Q: What does ML-r2SCAN give for Al3Fe5CoPd2 intermetallic (P-1, no. 2)?
A: The maximum integrated spin magnetization within an atomic sphere is 2.85 μ_B.

Task: estimate the ML-r2SCAN+U result for Cu2Mg2O7 (copper magnesium oxide) (C2/c, no. 15).
Answer: maximum integrated spin magnetization within an atomic sphere 0.67 μ_B

Task: estimate the ML-r2SCAN result for Ti5Nb2Cu intermetallic (I4/mmm, no. 139).
Answer: maximum integrated spin magnetization within an atomic sphere 0.78 μ_B

Q: What does ML-r2SCAN give for Th2Mn3O10 (thorium manganese oxide) (Ccc2, no. 37)?
A: The maximum integrated spin magnetization within an atomic sphere is 2.50 μ_B.

Q: What does ML-r2SCAN give for Al2Co2Cu intermetallic (R32, no. 155)?
A: The maximum integrated spin magnetization within an atomic sphere is 1.19 μ_B.

Task: estimate the ML-r2SCAN+U result for ZnMnLuO6 (zinc manganese lutetium oxide) (P-31c, no. 163).
Answer: maximum integrated spin magnetization within an atomic sphere 2.46 μ_B

Q: What does ML-r2SCAN give for Cu4PdSi5 (copper palladium silicide) (P4/mmm, no. 123)?
A: The maximum integrated spin magnetization within an atomic sphere is 0.39 μ_B.

Q: What does ML-r2SCAN give for Ta2CoMn intermetallic (P4/mmm, no. 123)?
A: The maximum integrated spin magnetization within an atomic sphere is 1.57 μ_B.

Task: estimate the ML-r2SCAN+U result for La2Cu2O5 (lanthanum copper oxide) (C2/m, no. 12).
Answer: maximum integrated spin magnetization within an atomic sphere 0.57 μ_B

Q: What does ML-r2SCAN give for BaSrCrNi intermetallic (P63mc, no. 186)?
A: The maximum integrated spin magnetization within an atomic sphere is 2.97 μ_B.

Q: What does ML-r2SCAN give for Re4TaMo intermetallic (C2/m, no. 12)?
A: The maximum integrated spin magnetization within an atomic sphere is 0.46 μ_B.

Q: What does ML-r2SCAN give for MnPt6Ni5 intermetallic (Cmmm, no. 65)?
A: The maximum integrated spin magnetization within an atomic sphere is 3.90 μ_B.

Task: estimate the ML-r2SCAN result for La2CoPdN (lanthanum cobalt palladium nitride) (P4/mmm, no. 123).
Answer: maximum integrated spin magnetization within an atomic sphere 1.26 μ_B

Q: What does ML-r2SCAN give for Zr3Mn3Al3Fe6C (R-3m, no. 166)?
A: The maximum integrated spin magnetization within an atomic sphere is 2.93 μ_B.

Task: estimate the ML-r2SCAN result for Ti10CrBi4Ge (titanium chromium bismuth germanide) (I422, no. 97).
Answer: maximum integrated spin magnetization within an atomic sphere 2.52 μ_B

Q: What does ML-r2SCAN+U give for BeNiSiO4 (Cmcm, no. 63)?
A: The maximum integrated spin magnetization within an atomic sphere is 1.71 μ_B.

Task: estimate the ML-r2SCAN+U result for Ca2DyMoO6 (I4/mmm) (remark: 4f moments left out).
Answer: maximum integrated spin magnetization within an atomic sphere 0.50 μ_B

Task: estimate the ML-r2SCAN result for MnGe13Sn17P (Pm).
Answer: maximum integrated spin magnetization within an atomic sphere 3.90 μ_B

Q: What does ML-r2SCAN give for Mg8CuAg2 intermetallic (P-31m, no. 162)?
A: The maximum integrated spin magnetization within an atomic sphere is 0.33 μ_B.

Task: estimate the ML-r2SCAN result for TaMn2B2 (tantalum manganese boride) (P-1, no. 2).
Answer: maximum integrated spin magnetization within an atomic sphere 2.30 μ_B

Q: What does ML-r2SCAN give for ScLaCr2Ge2C (Cm)?
A: The maximum integrated spin magnetization within an atomic sphere is 2.18 μ_B.

Task: estimate the ML-r2SCAN+U+rVV10 result for Tl2CaMnCl6 (thallium calcium manganese chloride) (P-3m1, no. 164).
Answer: maximum integrated spin magnetization within an atomic sphere 4.46 μ_B

Task: estimate the ML-r2SCAN+rVV10 result for Cs2MnNp2S6 (I4/m).
Answer: maximum integrated spin magnetization within an atomic sphere 4.16 μ_B

Task: estimate the ML-r2SCAN+U result for Ba3ZrV2O9 (barium zirconium vanadium oxide) (C2, no. 5).
Answer: maximum integrated spin magnetization within an atomic sphere 0.81 μ_B